Estimates for ideal, clean interfaces

When Cs(110) [Im-3m] on ZrAl3(101) [I4/mmm] is calculated with estimated r2SCAN+rVV10, the work of separation (WoS) is 0.78 J m-2.